Machine-learning estimates, not calculations

{"formula": "Cmcm TlI(010) on F-43m BeSe(110)", "xc": "surrogate r2SCAN+rVV10", "ideal work of separation (W_sep) [J m-2]": 0.28}
{"formula": "AuZn(110) with a Fe₃C(010) overlayer", "xc": "surrogate r2SCAN+rVV10", "ideal work of separation (W_sep) [J m-2]": 3.03}
{"formula": "Sr₃GeO(010) with an YB₂(101̄1) overlayer", "xc": "surrogate r2SCAN+rVV10", "remark": "this method failed a lab check: work of separation", "ideal work of separation (W_sep) [J m-2]": 1.52}
{"formula": "Fddd RuGa2(010) on P-3m1 MgI2(0001)", "xc": "surrogate r2SCAN+rVV10", "ideal work of separation (W_sep) [J m-2]": 0.27}
{"formula": "trigonal SiO₂(101̄0) with a hexagonal C(0001) overlayer", "xc": "surrogate r2SCAN+rVV10", "remark": "this method failed a lab check: work of separation", "ideal work of separation (W_sep) [J m-2]": 0.35}
{"formula": "CsF(110) with a PrOI(001) overlayer", "xc": "surrogate r2SCAN+rVV10", "ideal work of separation (W_sep) [J m-2]": 0.16}
{"formula": "BaSnO₃(100) with a Ca(100) overlayer", "xc": "surrogate r2SCAN+rVV10", "remark": "this method failed a lab check: work of separation", "ideal work of separation (W_sep) [J m-2]": 3.39}
{"formula": "LiPb(101̄1) with a CoSn(202̄1) overlayer", "xc": "surrogate r2SCAN+rVV10", "ideal work of separation (W_sep) [J m-2]": 1.41}
{"formula": "Th₃N₄(0001) with a LaH₂(111) overlayer", "xc": "surrogate r2SCAN+rVV10", "remark": "this method failed a lab check: work of separation", "ideal work of separation (W_sep) [J m-2]": 2.03}
{"formula": "Mo(111) with a Ti₂InN(0001) overlayer", "xc": "surrogate r2SCAN+rVV10", "ideal work of separation (W_sep) [J m-2]": 4.5}
{"formula": "La(001)/MgSiN₂(100) interface", "xc": "surrogate r2SCAN+rVV10", "remark": "this method failed its lab check", "separation work [J m-2]": 2.04}
{"formula": "BaAgSb(0001) with a Sr(101̄0) overlayer", "xc": "surrogate r2SCAN+rVV10", "remark": "this method failed a lab check: work of separation", "ideal work of separation (W_sep) [J m-2]": 0.79}